{"compound": "Sc6AlBiSe6O6", "space_group": "Cm", "method": "ML-r²SCAN", "modulus of rigidity [GPa]": 37.5}
{"compound": "Cs2MnWN4", "space_group": "Pmma", "method": "ML-r²SCAN", "modulus of rigidity [GPa]": 30.9}
{"compound": "V4ZnCuPd6", "space_group": "Fm-3m", "method": "ML-r²SCAN", "modulus of rigidity [GPa]": 63}
{"compound": "CuFeSeS", "space_group": "I212121", "method": "ML-r²SCAN", "modulus of rigidity [GPa]": 26.1}
{"compound": "AuHfTe4", "space_group": "P2/m", "method": "ML-r²SCAN+rVV10", "modulus of rigidity [GPa]": 17.1}
{"compound": "ordered InTe0.5S0.5", "space_group": "P-1", "method": "ML-r²SCAN+rVV10", "modulus of rigidity [GPa]": 13.2}
{"compound": "Ni3LiPd2", "space_group": "P4/mmm", "method": "ML-r²SCAN", "modulus of rigidity [GPa]": 64}
{"compound": "Cs2CuO3", "space_group": "Cmcm", "method": "ML-r²SCAN", "modulus of rigidity [GPa]": 10.6}